Approximate values from a learned model:

YB3P (P4mm)
functional: ML-r2SCAN
predicted band gap: 0.00 eV

Sc2SeS2 (Fddd)
functional: ML-r2SCAN+rVV10
mean electron mass: 0.52 m_e

Tl3SiSe3 (P-1), (122) surface
functional: ML-r2SCAN+rVV10
surface energy: 0.26 J/m2

Ca3Pt3In (Cmcm)
functional: ML-r2SCAN
predicted band gap: 0.00 eV

PrYW2O9 (P2_1/c)
functional: ML-r2SCAN
mean electron mass: 3.7 m_e

ZrSiTe/MoTe2 monolayer contact
functional: ML-r2SCAN+rVV10 with HSE06 band edges
remark: this method failed a lab check
electron barrier: 1.17 eV

Pt3Sn (111)/HfSe2 monolayer contact
functional: ML-r2SCAN+rVV10 with HSE06 band edges
remark: this method failed a lab check
electron barrier: 0.32 eV

BiAlCrO6 (P4_2nm)
functional: ML-r2SCAN
mean electron mass: 5.7 m_e